Estimates, from a fitted model

ML-estimated highest Raman-active frequency [cm⁻¹]
Zn5As3Cl (No. 193): 280
CsRb12GaSn3S14: 370
Tb3AuO6: 650
Na2PtC1.75Sc0.25: 1700
GdSbO4: 750
Sr3LuRu2O9 (No. 194): 760
Co3S2: 380
GaAs0.49P0.51: 360
ErBiO3: 620
Zr4GaC2O: 610
YAl7O12: 880
RuPSe3: 490
Ag5OsO6: 680
NbZr4Pd2 (No. 227): 250
NbCuS4: 460
PdCl4: 430
P-62m Ce2Al6Ge3: 370
AlCN2: 1900
Nb2ZnSe5: 300
BrHfO: 570
Ge0.95Si0.05S: 400
Nd0.39Ga0.61As: 250
PGaMoO7: 1200
Li3Sm2Nb3O12: 820